## W(110) on MgSiN2(010) (β-NaFeO2 structure)
ML-r2SCAN+rVV10 with HSE06 band edges results
electron injection barrier: 2.59 eV

## interface of Sr0.5Pb0.5Zr0.75Hf0.25O3 with K0.5Ag0.5NbO3, pseudomorphic on BaZr0.5Sn0.5O3(001)
an ML model of a dielectric-dependent hybrid+SOC results
remark: this method failed a lab check
valence band offset Ev(Sr0.5Pb0.5Zr0.75Hf0.25O3) − Ev(K0.5Ag0.5NbO3): 0.26 eV

## orthorhombic H9LaMg3 in C222, no. 21
ML-DD-r2SCANH with spin-orbit coupling results
predicted electronic band gap: 4.03 eV

## interface of BiGaO3 with KTaO3, pseudomorphic on GdScO3(001)
an ML model of a dielectric-dependent hybrid+SOC results
remark: this method failed a lab check
valence band offset Ev(BiGaO3) − Ev(KTaO3): 0.91 eV

## monoclinic Bi2K3 in C2/c, no. 15, (0 1 1) face
ML-r2SCAN+rVV10 results
E_vac − EF: 2.47 eV

## hexagonal CeGe3Sc in P63/mmc, no. 194
ML-r2SCAN results
bulk modulus: 79 GPa

## hexagonal Be6Dy3FePd2 in P6/m, no. 175
ML-r2SCAN results
bulk resistivity at room temperature: 64 μΩ·cm

## tetragonal Bi2MgY in P4/nmm, no. 129
ML-PBEsol results
predicted electronic band gap: 0.00 eV

## orthorhombic Ba2ZnAs2(010) covered by hexagonal YB2(10-10)
ML-r2SCAN+rVV10 with HSE06 band edges results
remark: this method failed a lab check
electron injection barrier: 0.50 eV

## triclinic AgPS5Ti in P-1, no. 2
ML-HSE06+D3 results
predicted electronic band gap: 1.73 eV

## monoclinic Ca4S10Ti3 in C2/c, no. 15
ML-HSE06 results
predicted electronic band gap: 1.43 eV

## cubic AgAsS in P213, no. 198, neutral vacant S site, sulfur chemical potential at its upper limit
ML-r2SCAN results
defect formation energy: 1.09 eV

## crystalline W3Ru on amorphous Al2O3 with 7 O/nm² between them
ML-r2SCAN results
remark: a learned potential made the glass
work of separation W_sep without relaxation: 1.67 J m⁻²

## CaAs2O6 in P-31m, temperature: 300
ML-r2SCAN results
Tr(κL)/3 of the isotopically pure material at 300 K (BTE, r2SCAN functional): 17.6 W m⁻¹ K⁻¹

## monoclinic As2O8SrZr in C2/m, no. 12
ML-r2SCAN results
shear elastic modulus: 35.9 GPa

## orthorhombic Mn9Nd2Ru3 in Cmcm, no. 63, (0 1 0) face
ML-PBEsol results
E_vac − EF: 3.27 eV

## tetragonal CuMnSc2Se4 in I41/amd, no. 141
ML-r2SCAN+rVV10 results
me*: 0.65 mₑ

## tetragonal Ga2SeSi in P-4m2, no. 115
ML-G0W0 with spin-orbit coupling results
predicted electronic band gap: 1.37 eV

## orthorhombic GeNbPt2 in Pmma, no. 51
ML-r2SCAN results
ΔEf: -0.54 eV per atom

## tetragonal LaNi9Si4 in I4/mcm, no. 140
ML-r2SCAN results
plasma frequency: 2.55 eV

## amorphous Sr63Al37 oxide
an ML model of a learned potential results
dens.: 3.93 g cm⁻³

## amorphous Al85Zr5K6Si4 oxide
ML-r2SCAN results
remark: a learned potential made the glass
static k value: 8.6

## orthorhombic Cd2GeAs4(100) deposited on cubic ZnTe(111)B
ML-r2SCAN+rVV10 results
remark: this method failed a lab check
work per unit area to separate the interface into two free surfaces: 0.61 J m⁻²

## trigonal Ba6Co2MnO18W3 in P3m1, no. 156
ML-r2SCAN+U results
me*: 3.0 mₑ